1. C4H12I4PtS2 (P21/c): ML-r²SCAN+rVV10 estimated least direct gap with spin-orbit coupling 1.4 eV